ML-r2SCAN with HSE06's shift predicts that amorphous Ge0.72As0.28 (remark: a learned potential made the glass; this method failed a lab check) has a predicted Tauc-plot optical bandgap of 0.5 eV. ML-r2SCAN with HSE06's shift gives amorphous Ge29Ga23Sb37Te11 (remark: a learned potential made the glass; this method failed a lab check) a predicted Tauc-plot optical bandgap of 0.3 eV.